{"compound": "amorphous 87WO3·13SiO2", "method": "ML-r2SCAN with HSE06's shift", "remark": "a learned potential made the glass; this method failed a lab check", "optical constant n at 633 nm": 1.857}
{"compound": "amorphous 75SiO2·20CaO·5ZnO", "method": "ML-r2SCAN with HSE06's shift", "remark": "a learned potential made the glass; this method failed a lab check", "optical constant n at 633 nm": 1.546}
{"compound": "amorphous 61.3Al2O3·22.6ZnO·16.1SiO2", "method": "ML-r2SCAN with HSE06's shift", "remark": "a learned potential made the glass; this method failed a lab check", "optical constant n at 633 nm": 1.681}
{"compound": "amorphous 56MgO·44HfO2", "method": "ML-r2SCAN with HSE06's shift", "remark": "a learned potential made the glass; this method failed a lab check", "optical constant n at 633 nm": 1.904}
{"compound": "amorphous 37Ta2O5·63SrO", "method": "ML-r2SCAN with HSE06's shift", "remark": "a learned potential made the glass; this method failed a lab check", "optical constant n at 633 nm": 1.904}
{"compound": "amorphous Ni70Sr30 oxide", "method": "ML-r2SCAN with HSE06's shift", "remark": "a learned potential made the glass; this method failed a lab check", "optical constant n at 633 nm": 1.962}
{"compound": "amorphous 57.5Al2O3·22TiO2·20.5HfO2", "method": "ML-r2SCAN with HSE06's shift", "remark": "a learned potential made the glass; this method failed a lab check", "optical constant n at 633 nm": 1.856}
{"compound": "amorphous Ta50Al26Hf24 oxide", "method": "ML-r2SCAN with HSE06's shift", "remark": "a learned potential made the glass; this method failed a lab check", "optical constant n at 633 nm": 2.005}
{"compound": "amorphous 60.6ZrO2·29Y2O3·10.3SiO2", "method": "ML-r2SCAN with HSE06's shift", "remark": "a learned potential made the glass; this method failed a lab check", "optical constant n at 633 nm": 2.050}
{"compound": "amorphous Zr33Mo31Si27Ta9 oxide", "method": "ML-r2SCAN with HSE06's shift", "remark": "a learned potential made the glass; this method failed a lab check", "optical constant n at 633 nm": 1.902}
{"compound": "amorphous Si57B18Cr15Ti10 oxide", "method": "ML-r2SCAN with HSE06's shift", "remark": "a learned potential made the glass; this method failed a lab check", "optical constant n at 633 nm": 1.610}
{"compound": "amorphous Te60Fe40 oxide", "method": "ML-r2SCAN with HSE06's shift", "remark": "a learned potential made the glass; this method failed a lab check", "optical constant n at 633 nm": 2.139}